KAlPO4 (Pc) was studied in ML-HSE06, where its electronic permittivity equals 2.27. Within ML-r2SCAN0, barium molybdenum oxide (BaMoO4) (#88) is found to have an electronic permittivity of 3.08. yttrium lithium selenide (YLiSe2) (#113) was studied in ML-r2SCAN, where its electronic permittivity equals 6.04. Within ML-r2SCAN+U and HSE06, strontium niobium vanadium oxide (Sr2NbVO6) (#146) is found to have an electronic permittivity of 4.82.